Approximate values from a learned model for known or invented materials:

With ML-r2SCAN, we obtain for Ti5ReIn4 (P4/mmm) an imaginary part of the interband dielectric function at 0.75 eV of 36.
With ML-r2SCAN, we obtain for Pt$_4$Au$_3$Ga$_2$ (C2/m, #12) an imaginary part of the interband dielectric function at 0.75 eV of 40.
Calculations on NbPdCu$_2$ (Pmmn, #59) with ML-r2SCAN yield an imaginary part of the interband dielectric function at 0.75 eV of 30.
With ML-r2SCAN, we obtain for Ba$_3$Ga$_2$Si$_4$ (C2/m, #12) an imaginary part of the interband dielectric function at 0.75 eV of 17.
With ML-r2SCAN, we obtain for NbV$_3$Mn$_2$ (P4/mmm, #123) an imaginary part of the interband dielectric function at 0.75 eV of 52.
With ML-r2SCAN, we obtain for LaIrNiSn$_2$ (P2$_1$/m, #11) an imaginary part of the interband dielectric function at 0.75 eV of 43.
Calculations on La2AuAg (Amm2) with ML-r2SCAN yield an imaginary part of the interband dielectric function at 0.75 eV of 55.
Calculations on IrPd$_3$Fe$_2$ (C2/m, #12) with ML-r2SCAN yield an imaginary part of the interband dielectric function at 0.75 eV of 68.
Calculations on SrAl2In2 (C2/m) with ML-r2SCAN yield an imaginary part of the interband dielectric function at 0.75 eV of 29.
Calculations on Mg2InNiRu2Rh7 (I4/mmm) with ML-r2SCAN yield an imaginary part of the interband dielectric function at 0.75 eV of 86.
Calculations on SrCa6Sn3N2 (Cmmm) with ML-r2SCAN yield an imaginary part of the interband dielectric function at 0.75 eV of 5.
With ML-r2SCAN, we obtain for Zr$_2$AgSb (P4/mmm, #123) an imaginary part of the interband dielectric function at 0.75 eV of 34.
With ML-r2SCAN, we obtain for La$_3$Au$_2$In$_4$ (C2/m, #12) an imaginary part of the interband dielectric function at 0.75 eV of 35.
With ML-r2SCAN, we obtain for Sc$_4$MgPd$_2$Ag (R-3m, #166) an imaginary part of the interband dielectric function at 0.75 eV of 36.
Calculations on ZrSiSc (Imma, #74) with ML-r2SCAN yield an imaginary part of the interband dielectric function at 0.75 eV of 34.
Calculations on ScOsP$_2$ (Pnma, #62) with ML-r2SCAN yield an imaginary part of the interband dielectric function at 0.75 eV of 22.